# Approximate values from a learned model for known or invented materials (not first-principles results)

Ca2ZrPdSe2O12 (P-4m2)
functional: ML-r2SCAN meta-GGA
average energy of the polar longitudinal-optic modes: 57.0 meV

CsCa(N3)3·H2O (P-1)
functional: ML-r2SCAN meta-GGA
average energy of the polar longitudinal-optic modes: 32.0 meV

C$_2$H$_5$MgCl$_3$O$_5$S (P$\bar{1}$)
functional: ML-r2SCAN+rVV10 and r2SCAN
average energy of the polar longitudinal-optic modes: 52.7 meV

gadolinium aluminum garnet (Gd$_3$Al$_5$O$_{12}$)
functional: ML-r2SCAN meta-GGA
average energy of the polar longitudinal-optic modes: 74.6 meV

LaAgSeS (C2/m)
functional: ML-r2SCAN meta-GGA
average energy of the polar longitudinal-optic modes: 27.3 meV

MgTiO$_3$ (magnesium titanate) (R$\bar{3}$)
functional: ML-r2SCAN meta-GGA
average energy of the polar longitudinal-optic modes: 90.9 meV

Ca3GeF2 (Cmcm)
functional: ML-r2SCAN meta-GGA
average energy of the polar longitudinal-optic modes: 29.8 meV

As$_2$P$_4$Pd$_3$O$_{18}$ (Pmna)
functional: ML-r2SCAN meta-GGA
average energy of the polar longitudinal-optic modes: 80.7 meV

W$_2$InAgS$_8$ (P2/c)
functional: ML-r2SCAN meta-GGA
average energy of the polar longitudinal-optic modes: 26.3 meV

Mo$_3$Cd$_2$Mg$_4$Y$_3$N$_{13}$ (Cmm2)
functional: ML-r2SCAN meta-GGA
average energy of the polar longitudinal-optic modes: 64.6 meV

AlNdBaO$_4$ (P2$_1$2$_1$2$_1$)
functional: ML-r2SCAN meta-GGA
average energy of the polar longitudinal-optic modes: 55.2 meV

Ca$_8$SrSb$_6$ (R$\bar{3}$)
functional: ML-r2SCAN+rVV10 and r2SCAN
average energy of the polar longitudinal-optic modes: 23.4 meV

Sr3Sc3Ge2SbO14 (P321)
functional: ML-r2SCAN meta-GGA
average energy of the polar longitudinal-optic modes: 53.5 meV

InTl$_2$LiCl$_6$ (Fm$\bar{3}$m)
functional: ML-r2SCAN+rVV10 and r2SCAN
average energy of the polar longitudinal-optic modes: 21.4 meV

Mg3SrS4 (P-43m)
functional: ML-r2SCAN meta-GGA
average energy of the polar longitudinal-optic modes: 41.4 meV

Pb$_3$Mg$_4$O$_{10}$ (Ama2)
functional: ML-r2SCAN meta-GGA
average energy of the polar longitudinal-optic modes: 57.9 meV

Re$_3$Cu$_6$CaHCl$_{19}$ (P$\bar{1}$)
functional: ML-r2SCAN+rVV10 and r2SCAN
average energy of the polar longitudinal-optic modes: 21.6 meV

Sr2ZnTe2F2 (P-4m2)
functional: ML-r2SCAN+rVV10 and r2SCAN
average energy of the polar longitudinal-optic modes: 27.8 meV

CdHfO$_3$ (cadmium hafnate) (R$\bar{3}$)
functional: ML-r2SCAN meta-GGA
average energy of the polar longitudinal-optic modes: 66.7 meV

Sc$_2$Zn$_3$Si$_3$O$_{12}$ (Ia$\bar{3}$d)
functional: ML-r2SCAN meta-GGA
average energy of the polar longitudinal-optic modes: 63.3 meV

CaMg3SN2 (P21)
functional: ML-r2SCAN meta-GGA
average energy of the polar longitudinal-optic modes: 55.5 meV

SrK$_4$Si$_3$O$_9$ (Ama2)
functional: ML-r2SCAN meta-GGA
average energy of the polar longitudinal-optic modes: 43.3 meV

In$_4$Th$_3$Sb$_2$As$_6$ (P2$_1$/m)
functional: ML-r2SCAN+rVV10 and r2SCAN
average energy of the polar longitudinal-optic modes: 20.9 meV

InScNa$_2$S$_4$ (R$\bar{3}$m)
functional: ML-r2SCAN meta-GGA
average energy of the polar longitudinal-optic modes: 38.1 meV

PdCaTeO$_6$ (P$\bar{3}$1c)
functional: ML-r2SCAN meta-GGA
average energy of the polar longitudinal-optic modes: 56.4 meV

Si$_2$B$_2$O$_7$ (P2$_1$/c)
functional: ML-r2SCAN meta-GGA
average energy of the polar longitudinal-optic modes: 110.0 meV

HgZn$_3$S$_4$ (Pmn2$_1$)
functional: ML-r2SCAN meta-GGA
average energy of the polar longitudinal-optic modes: 32.2 meV

In$_2$Cu$_2$Te$_3$S (C2)
functional: ML-r2SCAN+rVV10 and r2SCAN
average energy of the polar longitudinal-optic modes: 24.0 meV

Ga$_4$CaSrSi$_2$O$_{12}$ (P23)
functional: ML-r2SCAN meta-GGA
average energy of the polar longitudinal-optic modes: 50.6 meV

BiPS$_4$ (bismuth thiophosphate) (P$\bar{1}$)
functional: ML-r2SCAN+rVV10 and r2SCAN
average energy of the polar longitudinal-optic modes: 22.2 meV

Cd$_2$Zn$_3$Be$_{11}$S$_{15}$ (I4/mmm)
functional: ML-r2SCAN+rVV10 and r2SCAN
average energy of the polar longitudinal-optic modes: 47.0 meV